- tetragonal PbS4W [No. 88], interstitial S (S_i): ML-hybrid DFT (HSE06) (remark: further charges may be stable) (+1/0) charge transition level above the VBM 0.5 eV
- cubic mercury(II) sulfide [No. 216], H in an interstitial position (H_i): ML-r2SCAN+rVV10 with HSE06 band edges (remark: further charges may be stable) (+1/0) charge transition level above the VBM 0.4 eV
- trigonal BSc3Se6 [No. 157], Se antisite on the B site (SeB): ML-DD-RSH-CAM (remark: further charges may be stable) (+1/0) charge transition level above the VBM 0.7 eV
- SrBa2S3 [P-3m1], interstitial Ba: ML-DD-RSH-CAM (remark: further charges may be stable) (+1/0) charge transition level above the VBM 3.8 eV
- monoclinic AsPSnZn [No. 9], Sn antisite on the Zn site (SnZn): ML-hybrid DFT (HSE06) (remark: further charges may be stable) (+1/0) charge transition level above the VBM 1.2 eV
- orthorhombic S4Sc2Sr [No. 62], Fe substitutional on Sc (FeSc): ML-DD-RSH-CAM (remark: further charges may be stable) (+1/0) charge transition level above the VBM 0.0 eV
- Ag3NbSe2S2 [Cmm2], interstitial Li: ML-hybrid DFT (HSE06) (remark: further charges may be stable) (+1/0) charge transition level above the VBM 1.7 eV
- orthorhombic HgS2SeZn2 [No. 36], La substitutional on Hg (LaHg): ML-r2SCAN+rVV10 with HSE06 band edges (remark: further charges may be stable) (+1/0) charge transition level above the VBM 1.9 eV
- cubic O8SnTe3 [No. 206], Nd substitutional on Te (NdTe): ML-DD-RSH-CAM (remark: further charges may be stable; 4f levels left out) (+1/0) charge transition level above the VBM 2.0 eV
- triclinic O8Po3Zr [No. 2], interstitial Zr (Zr_i): ML-hybrid DFT (HSE06) (remark: further charges may be stable) (+1/0) charge transition level above the VBM 2.7 eV
- monoclinic ordered Mg0.25Hg0.75Te [No. 7], Ca substitutional on Hg (CaHg): ML-hybrid DFT (HSE06) (remark: further charges may be stable) (+1/0) charge transition level above the VBM 0.0 eV
- rhombohedral ordered InAs0.5P0.5 [No. 160], H in an interstitial position (H_i): ML-DD-RSH-CAM (remark: further charges may be stable) (+1/0) charge transition level above the VBM 0.9 eV
- rhombohedral Bi2SSe2 [No. 160], H in an interstitial position (H_i): ML-hybrid DFT (HSE06) (remark: further charges may be stable) (+1/0) charge transition level above the VBM 1.1 eV
- orthorhombic HfO5Y2 [No. 62], N substitutional on O (NO): ML-hybrid DFT (HSE06) (remark: further charges may be stable) (+1/0) charge transition level above the VBM 1.9 eV
- trigonal MgSSeZn [No. 156], Sn substitutional on Zn (SnZn): ML-r2SCAN with HSE06 band edges (remark: further charges may be stable) (+1/0) charge transition level above the VBM 1.6 eV
- tetragonal AgAuS4Sb2 [No. 122], S antisite on the Sb site (SSb): ML-r2SCAN+rVV10 with HSE06 band edges (remark: further charges may be stable) (+1/0) charge transition level above the VBM 0.5 eV